These calculated values have been blurred a little, so none is exact.

At the approximate r²SCAN+rVV10 level, the work of separation without relaxation for the RuO2(110)/ML Bi2Se3 junction is 0.26 J/m^2.
With approximate r²SCAN+rVV10 with HSE06 band edges, the Ec(ZnS) - Ec(BaPdS2) for the ZnS(110) (F-43m)/BaPdS2(110) (Cmcm) interface is 1.63 eV.
The association energy (Cu_{Ga}^- + In_{Ga}^0 -> (Cu_{Ga}–In_{Ga})^-, positive if bound) for the (Cu_{Ga} + In_{Ga}) complex in cubic gallium arsenide, according to approximate DFT-r2SCAN, is 0.26 eV.
For the ΔE_seg (deepest site) for Ga dissolved in Co (hcp) at 750 K, the approximate DFT-r2SCAN value is -0.2 eV.
Density functional theory with approximate r²SCAN+rVV10 with HSE06 band edges puts the Ec(PbFI) - Ec(MoTe2) for a PbFI/MoTe2 van der Waals heterostructure at -0.46 eV.
When a-Al2O3 covered by largely disordered Ru3Pb, with 4.5 O/nm² at the interface (remark: a learned potential made the glass) is treated with approximate DFT-r2SCAN, the ideal work of separation with unrelaxed surfaces is about 1.3 J/m^2.
Applied to the (Ga_{Al} + Mg_{Al}) complex in alpha-alumina, approximate DFT-r2SCAN gives the (0/-) CTL above the VBM as 0.1 eV.
Evaluating the migration barrier for 3D percolation for Sb interstitial migration in bixbyite yttrium oxide (Ia-3, +5 charge state) (remark: r2SCAN's barrier changed by -0.42 eV from the smaller supercell to the larger, so it may not be converged in the cell's size; In r2SCAN a form with the displaced host atom further from the guest, or the host further rearranged, lies up to 0.3 eV below the lowest compact form) with approximate DFT-HSE06 gives about 2.08 eV.
At the approximate r²SCAN (Ansatz, unrelaxed, k points: 4) level, the ΔE_seg (bulk reference) for Ga for Ge in the film (site 3, with 4 Ti, 2 Ge and 1 Si as neighbours) at a contact of amorphous Ti0.50(Si,Ge)0.50 on Si0.5Ge0.5, sample 4 is -0.22 eV.
Turning to Au interstitial migration in wurtzite zinc oxide (P63mc, +1 charge state), the approximate DFT-r2SCAN migration barrier for 3D percolation amounts to about 0.9 eV.
The value we adopt for the approximate r²SCAN with HSE06 band edges barrier height ΦBp of a ZrSi2/O-terminated diamond(001) Schottky contact (remark: this method failed its lab check) is about 1.77 eV.
With the approximate r²SCAN+rVV10 with HSE06 band edges functional, the Ev(SrO) - Ev(GeTe) for the SrO(100) (Fm-3m)/GeTe(11-20) (R3m) interface works out to about -0.7 eV.
The approximate r²SCAN+rVV10 with HSE06 band edges result for the Ev(CaF2) - Ev(Zn2V2O7) of the CaF2(111) (Fm-3m)/Zn2V2O7(110) (C2/m) interface is about -2.52 eV.
At the approximate r²SCAN+rVV10 with HSE06 band edges level, the Ec(SrS) - Ec(InGaZnO4) for the SrS(100) (Fm-3m)/InGaZnO4(11-20) (R3m) interface is 1.5 eV.
The approximate DFT-HSE06 data give the change in the band discontinuities ΔEv and ΔEc (In0.5Al0.5As minus In0.5Ga0.5As) for B substituting for Al, Ga or In at the In0.5Al0.5As/In0.5Ga0.5As(001) interface (sheet concentration of 1.44×10¹⁴ atoms/cm²) as 0.0 eV.
The Ev(Al0.3125Ga0.6875As0.5Sb0.5) - Ev(In0.5Al0.5As) obtained with approximate HSE06 + SOC for the Al0.3125Ga0.6875As0.5Sb0.5/Al0.5In0.5As heterojunction on InAs(001) is 0.4 eV.
The Ec(Hg0.4375Zn0.5625S0.5625Se0.4375) - Ec(ZnSe0.6875Te0.3125) for the ZnTe0.3125Se0.6875/Hg0.4375Zn0.5625S0.5625Se0.4375 heterojunction on ZnSe0.6875Te0.3125(001), according to approximate HSE06 + SOC, is about -1.09 eV.
In this work, the barrier to migration along the (1 0 0) plane for La interstitial migration in orthorhombic yttrium fluoride (Pnma, +3 charge state) (remark: In r2SCAN a form with the displaced host atom further from the guest, or the host further rearranged, lies up to 0.4 eV below the lowest compact form) at the approximate DFT-r2SCAN level is 1.45 eV.
